Rough figures, taken from calculations and perturbed at random.

For reference, the approximate HSE06 binding energy (positive if they attract) (between neutral defects) for a pair made of Be on the Si site and a F interstitial defect (Be_Si–F_i) in 4H-SiC (P63mc, hexagonal) (remark: Be_Si–F_i can rearrange into a lower defect) is about 4.25 eV.
Density functional theory with approximate HSE06 puts the migration barrier (along [0 0 1]) for diffusion of interstitial Cl in rutile TiO2 (+1 charge state) at about 1.05 eV.
For the binding energy (positive if they attract) (v_Ca(0) + F_i(0) → v_Ca–F_i(0)) for a pair made of a vacant Ca site and interstitial F (Va_Ca–F_i) in CaF2 (Fm-3m, cubic) (remark: the host may rearrange around v_Ca(0)), the approximate HSE06 value is 1.03 eV.
For a Σ11(332) grain boundary in Mo with C in hole 1, the segregation energy per defect expected from approximate LDA (Quantum ESPRESSO, on a learned potential's structure) is about -1.95 eV.
The approximate r2SCAN value of the transition level above valence band (+2/+1) for a pair made of N on the O site and Sr on the La site (NO–SrLa) in hexagonal La2O3 (remark: the host may rearrange around N_O–Sr_La(+2); the host may rearrange around N_O–Sr_La(+1)) is about 1.39 eV.
Using approximate HSE06, we find that the binding energy (positive if they attract) (between neutral defects) for a pair made of C on the Si site and an O interstitial defect (C_Si–O_i) in β-Si3N4 (remark: C_Si–O_i(0) can rearrange into a lower defect; C_Si–O_i can rearrange into a lower defect) is about 2.08 eV.
This section concerns the pyrochlore Bi2Ir2O7 (110)/rhombohedral RbErO2 (10-14) interface (remark: this method failed a lab check: work of separation), whose work of separation in approximate r²SCAN+rVV10 is about 1.24 J/m².
Note that the approximate r2SCAN segregation energy (from the interior of Al0.25Ga0.75N) for the Al0.25Ga0.75N/GaN(0001) heterojunction with an interfacial Sb_N defect (at a coverage of 2.85 × 10¹⁴ atoms cm⁻²) is about -0.43 eV.
Evaluating the work of separation for the tetragonal CoGa3 (100)/cubic ScPt (110) interface with approximate r²SCAN+rVV10 gives about 2.3 J/m².
Approximate dielectric-dependent hybrid + SOC | SrSnO3/BaxSr1−xZrO3 (x = 0.5) on a (001) Ba0.5Sr0.5ZrO3 substrate | hole barrier from the first layer into the second | about -0.11 eV
Note on GeS on BiOI: electron barrier from the lower sheet into the upper with approximate r²SCAN+rVV10 with HSE06 band edges is 1.6 eV.
Entry for a cubic Dy2O3 (110)/rhombohedral GeTe (11-20) junction (remark: 4f levels left out): approximate r²SCAN+rVV10 with HSE06 band edges valence offset (film less substrate) = about -2.6 eV.
If approximate r²SCAN (VASP, relaxed) is used for C substituting for Ge on the film side of the interface between Si0.5Ge0.5 and amorphous Ti0.50(Si,Ge)0.50 (sample 17, site 1, coordinated by 3 Ge and 1 Si), the resulting segregation energy from the bulk is 0.64 eV.
Modelling a pair made of Cd on the Ga site and a vacant N site (CdGa–VN) in hexagonal GaN with approximate r2SCAN, one finds that the lowest energy found relative to the nearest pair (charge +2, 3.74 Å apart) is about 1.19 eV.
This section concerns a pair made of N on the Se site and Nb on the W site (NSe–NbW) in 2H-WSe2, whose binding energy (positive if they attract) (between neutral defects) in approximate HSE06 is about 0.51 eV.
Going by approximate r²SCAN with HSE06 band edges, the electron barrier for the Si (001)/Gd3Si5 interface, with Ge segregated at the interface (remark: this method failed its lab check; 4f levels left out) should be about 0.34 eV.
